Task: estimate the ML-PBEsol+U result for Y4Cu3AgO12 (space group Imm2, orthorhombic) (remark: without LO-TO splitting).
Answer: maximum zone-center phonon frequency (no LO-TO splitting) 664 cm^-1

Q: What does ML-r2SCAN+rVV10 give for Al22.3Hf16.2O52.9N8.6 glass (remark: a learned potential made the glass)?
A: The volumetric mass density is 6.4 g/cm3.